Machine-learning estimates, not calculations

TiC(100)/CoSn2(101) interface; ML-estimated r²SCAN+rVV10; work of separation: 1.64 J/m²
Ti3Al(20-21)/ZrH2(101) interface; ML-estimated r²SCAN+rVV10; work of separation: 2.82 J/m²
R-3m NaYS2(0001) on I41/amd YPO4(100); ML-estimated r²SCAN+rVV10; work of separation: 0.41 J/m²
P-31c Ti6O(10-10) on Pm-3m VRh3(110); ML-estimated r²SCAN+rVV10; work of separation: 6.06 J/m²
RbLaO2(10-14)/TiO2(110) [P4_2/mnm] interface; ML-estimated r²SCAN+rVV10; work of separation: 1.27 J/m²
Mo5Si3(100)/Ir(110) interface; ML-estimated r²SCAN+rVV10; work of separation: 5.43 J/m²
Fm-3m Co2MnGa(110) on P6/mmm LaCu2(10-11); ML-estimated r²SCAN+rVV10; work of separation: 2.87 J/m²
IrGe(001)/Os(10-10) interface; ML-estimated r²SCAN+rVV10; work of separation: 4.03 J/m²
Cr3Si(110)/VB(010) interface; ML-estimated r²SCAN+rVV10; work of separation: 5.63 J/m²
TiAl(101) on NiSi(210) (MnP structure); ML-estimated r²SCAN+rVV10 (remark: this method has passed no lab check, and failed one on pairs that react); work of separation: 3.34 J/m²
ZrIr3(111)/TbZn(110) interface; ML-estimated r²SCAN+rVV10; work of separation: 3.84 J/m²
RbAlF4(001)/BaSe3(001) interface; ML-estimated r²SCAN+rVV10; work of separation: 0.15 J/m²